Estimates, from a fitted model

compound | ML-estimated band gap [electron-volts]
LaCoS3 = 0.58
CdK2GeTe4 = 1.37
Cs4Pb0.8Ca0.2Cl6 = 4.50
Zn0.1Cu0.9Al4O7 = 3.51
K0.8Rb0.2MgCO3F (P-62m, #189) = 7.31
CeSeF = 2.07
Rb2Pb(HO)6 = 3.32
BaKB6BrO10 = 5.64
Sn0.54Ge0.46Se = 0.95
Al1.6Fe0.4O3 = 3.12
BiV2LaO8 = 2.62
CdLaRbTe3 = 2.01
Rb0.08Cs1.92Cu3Ge5O14 = 2.95
MoTmBrO4 = 2.79
Cs0.99O0.01Te4P3 = 1.32
Ga6B10Si = 1.52